Estimates, from a fitted model

Columns: ML-estimated Poisson ratio; ML-estimated volume per atom [Å^3]; ML-estimated shear modulus [GPa]; ML-estimated formation enthalpy [eV per atom]; ML-estimated thermal conductivity [W/(m K)]
Mg2.55Hg0.45Sb0.995Bi0.995Te0.01: 0.33 27.3 16.3 -0.37 1.34